Crystal; Space group; Method; Shear modulus μ [GPa]
Ba4Sr4O7; No. 189; ML-r2SCAN meta-GGA; 37.0
BaNbTcO7; No. 148; ML-r2SCAN+rVV10; 25.2